Machine-learning estimates, not calculations

| Crystal | Symmetry | System | Theory | Remark | Location of ε(+2/0) above the valence band edge [eV] |
|---|---|---|---|---|---|
| monoclinic HfO2 | P21/c | Cu interstitial paired with a H atom at an interstitial site | ML-HSE06 | shallow levels aren't counted | 3.64 |